Estimates for ideal, clean interfaces

We ran ML-predicted r²SCAN+rVV10 on KPrO2(10-14)/ZnSiN2(010) and found that its work of separation (WoS) is 1.59 J/m2.